Neural-network predictions for possibly hypothetical materials (not first-principles results):

formula	symmetry	system	functional	remark	result
Li$_2$PtZn	F-43m, cubic	-	ML-r2SCAN meta-GGA	-	modulus of rigidity 30 GPa
KAc$_3$SiTe$_3$	P2$_1$/m, monoclinic	-	ML-r2SCAN+rVV10	-	modulus of rigidity 21 GPa
Ba2RhPaO6	Fm-3m	-	ML-r2SCAN meta-GGA	without LO-TO splitting	highest phonon wavenumber at q = 0 (without LO–TO splitting) 766 cm⁻¹
LaScN2	P4/nmm	-	ML-HSE06 with spin-orbit coupling where it matters, averaged at 300 K, over all directions	-	HSE06 mean hole effective mass m$_h$* 0.7 m_0
RbMgVO$_4$	Cmm2, orthorhombic	substitutional N on the O site (N$_{O}$)	ML-HSE06 hybrid DFT	further charges may be stable	trap level E$_t$ − E$_v$ (1+/0) 1.3 eV
Fr$_3$Rb$_4$Sm$_3$W$_2$Se$_{14}$	Cm, monoclinic	-	ML-r2SCAN+rVV10	-	electron effective mass m* 1.6 m_0
Al$_2$Co$_3$Cu$_2$Ru$_{12}$	Cmcm, orthorhombic	(131) surface plane	ML-r2SCAN meta-GGA	-	vacuum work function 4.8 eV
ZnGe	Pbca	-	ML-r2SCAN meta-GGA	-	optical dielectric constant 25
lanthanum metal	P6$_3$/mmc, hexagonal	dilute-limit Ge incorporation	ML-r2SCAN meta-GGA	-	heat of solution with respect to the pure elemental solute -1.4 eV
LiP5	Pna21	-	ML-HSE06 hybrid DFT	-	estimated E$_g$ 1.8 eV
Hg1 O5 Ru1 Sr1	#176	-	ML-r2SCAN meta-GGA	-	hole effective mass m$_p$* 9 m_0
ThHf$_3$Se$_8$	P2/c, monoclinic	-	ML-HSE06 hybrid DFT	-	formation energy from the elements -1.6 eV/atom